A fitted model's guesses for known or invented materials:

When the Ni-Ag-La compound Ni2AgLa3 (No. 70) is calculated with ML-r2SCAN, the daylight transmission at 10 nm thickness is 26.1 %.
When BaRhCu2Ga4 (R-3m) is calculated with ML-r2SCAN, the daylight transmission at 10 nm thickness is 36.1 %.
When La3Zn5Ga6IrAu (No. 160) is calculated with ML-r2SCAN, the daylight transmission at 10 nm thickness is 22.6 %.
When Sr2MgInSb2O3 (No. 155) is calculated with ML-r2SCAN, the daylight transmission at 10 nm thickness is 74.0 %.
We ran ML-r2SCAN on the Y-Zr-Nb compound YZrNb14 (No. 227) and found that its daylight transmission at 10 nm thickness is 22.4 %.
When Sr3Mg3NiAgPt2 (No. 71) is calculated with ML-r2SCAN, the daylight transmission at 10 nm thickness is 34.8 %.
When Sc6CdAg2 (P-62m) is calculated with ML-r2SCAN, the daylight transmission at 10 nm thickness is 38.2 %.
We ran ML-r2SCAN on the Ca-Cr-Ag compound Ca2Cr9Ag (No. 123) and found that its daylight transmission at 10 nm thickness is 26.8 %.
When PdSn2 (Fm-3m) is calculated with ML-r2SCAN, the daylight transmission at 10 nm thickness is 16.2 %.
We ran ML-r2SCAN on the Ba-Ir-Ga compound BaIrGa3 (No. 107) and found that its daylight transmission at 10 nm thickness is 35.6 %.
When V2WIr (P4/mmm) is calculated with ML-r2SCAN, the daylight transmission at 10 nm thickness is 11.8 %.
We ran ML-r2SCAN on Sr2CaSi2Pd2 (No. 12) and found that its daylight transmission at 10 nm thickness is 41.5 %.
When ScIr6N3S6 (No. 12) is calculated with ML-r2SCAN, the daylight transmission at 10 nm thickness is 31.7 %.
When the Ca-Sc-Ru compound CaScRu2 (No. 123) is calculated with ML-r2SCAN, the daylight transmission at 10 nm thickness is 39.5 %.
We ran ML-r2SCAN on Er3Ir2Sn4 (Cm) and found that its daylight transmission at 10 nm thickness is 26.1 %.
When the Ta-Pt-Mn compound TaPtMn (No. 189) is calculated with ML-r2SCAN, the daylight transmission at 10 nm thickness is 17.6 %.